Estimated by a model fitted to DFT

bixbyite In2O3, F substituting for O with the Li-on-In substitution as its nearest neighbour / ML-estimated HSE06 / binding energy (positive if they attract) (F_O(+1) + Li_In(0) → F_O–Li_In(+1)): 0.75 eV
theta-Al2O3 in C2/m, complex of lutetium substituting for aluminum and phosphorus replacing an oxygen atom / ML-estimated HSE06 (remark: shallow levels aren't counted) / thermodynamic +2/+1 level above the valence band: 1.54 eV
rutile SnO2 in P42/mnm, substitutional In on the Sn site immediately neighbouring one Ni atom in an interstitial position / ML-estimated HSE06 / reaction energy gain for In_Sn(0) + Ni_i(+2) → In_Sn–Ni_i(+2): 1.15 eV
diamond (C), complex of a hydrogen atom at an interstitial site and an extra, interstitial manganese atom / estimated HSE06 / pair binding energy (H_i(0) + Mn_i(+1) → H_i–Mn_i(+1)): 2.88 eV